Estimated by a model fitted to DFT

When the Be_Hf-La_Hf pair in monoclinic HfO2 is calculated with ML-predicted HSE06, the binding energy, neutral complex from neutral partners is 1.95 eV.

We ran ML-predicted HSE06 hybrid DFT on Ge on Si's site next to interstitial vanadium (V, which isn't a vacancy) in 4H-SiC (P63mc) and found that its binding energy (positive if they attract) (Ge_Si(0) + vanadium_i(+1) → Ge_Si–vanadium_i(+1)) is 0.03 eV.